Predictions of a model fitted to DFT for known or invented materials.

V3MnC2 [Pc] by ML-r2SCAN => compression modulus 203 GPa
amorphous B29Al27Zr26K18 oxynitride with 21% N by ML-r2SCAN+rVV10 (remark: a learned potential made the glass) => density 3.36 g/cm3